Estimates, from a fitted model

Columns: ML-estimated Young's modulus [GPa]; ML-estimated highest phonon frequency [cm-1]; ML-estimated bulk modulus [GPa]; ML-estimated volume per atom [Å³]
Zr0.25Ti0.75C0.96 is 429 658 230 11.2
SrPr2Yb2Fe2O10 is 170 688 150 12.8
F (P63/mmc, #194) is 8.7 1116 3.9 15.1
Y1.98Ca0.02Ni1.9Mg is 74 245 67 21
CrMnN is 286 582 180 10.1
InSn2Se (P63/mmc, #194) is 46.3 170 46 28
Ca4N is 28.3 326 28 32
Ce0.1Zr0.9 is 86 199 79 24
Ga3LuSi3 is 122 372 80 19.7
Sm2SrIn0.68Al1.32O7 is 217 741 160 12.4
Ta0.54Fe0.3Al0.152Ga0.008 is 251 375 220 15.2
In5H9N5O (P21/c, #14) is 45.2 2470 31 12.4
Ta0.33Fe0.67 is 281 365 240 13.1
YAg0.94K0.06 is 73 141 66 24
NiAl2Mn is 201 348 120 12.9
Ti0.96Sr0.04 is 108 258 100 18.3